Surrogate-model predictions

According to ML-r2SCAN+rVV10, Fm-3m Rh(100) on Fm-3m NaCl(110) (remark: this method failed a lab check: work of separation) has a W_sep of 0.76 J m⁻².
At the ML-r2SCAN+rVV10 level, β-Li3Sb(111) covered by cubic HoTl(111) (remark: this method failed a lab check: work of separation) shows a W_sep of 1.21 J m⁻².
At the ML-r2SCAN+rVV10 level, trigonal Ni2In3(0001) covered by orthorhombic TaNi3(010) shows a W_sep of 3.38 J m⁻².
According to ML-r2SCAN+rVV10, orthorhombic CaAg(010) covered by TiSi2(111) (Fddd) has a W_sep of 1.78 J m⁻².
At the ML-r2SCAN+rVV10 level, monoclinic Te2O5(10-1) covered by tetragonal ScPO4(110) shows a W_sep of 0.63 J m⁻².
According to ML-r2SCAN+rVV10, hexagonal AlN(11-20) covered by B2 HoHg(110) (remark: this method failed a lab check: work of separation) has a W_sep of 1.84 J m⁻².
At the ML-r2SCAN+rVV10 level, Cmcm YGe3(010) on Pnma Sb2S3(100) (remark: this method failed a lab check: work of separation) shows a W_sep of 1.95 J m⁻².
According to ML-r2SCAN+rVV10, β-Co(111) covered by tetragonal HfSiS(001) has a W_sep of 1.89 J m⁻².